compound  space group  theory  heat of formation [eV per atom]
La3Rh3Al2  No. 63  ML-DFT-r2SCAN  -0.82